Estimates, from a fitted model

For each compound: ML-estimated thermal conductivity κ [W/(m K)]; ML-estimated bulk modulus [GPa]; ML-estimated temperature of fusion [K]
Cd0.38Mn0.62Te: 1.61 37 1232
Eu6ZnH2O11: 3.21 130 1751
nickel pernitride: 31.9 210 1238
Pd3SnSb7: 9.9 90 901
ZrMnO3: 3.90 160 2044
Cu0.55Ag0.4Al0.6In0.4Te2 (space group I-42d): 1.31 44 1080
K3BO3: 1.54 39 1068
Pb0.9Ti0.1BiO2Br (space group I4/mmm): 0.68 47 1045
Rb0.99Cs0.01SbTe2: 0.65 23 903
Sr0.98Cd0.02CO3: 1.23 62 1357
Mn0.06Mg0.94F2 (space group P4_2/mnm): 12.0 110 1447
BaCdSn (space group P-62m): 1.38 34 1181
AgScSe2: 1.08 61 1408
TbTe0.98O0.02: 11.3 65 2158
Er5(SiAs)2: 2.96 80 2062
Al2CuSe4: 2.37 50 1294